Y<sub>3</sub>TaO<sub>7</sub>(010) grown on ZnO(10-10)
functional: ML-r²SCAN+rVV10 with HSE06 band edges
VBM of the film relative to the substrate: 0.18 eV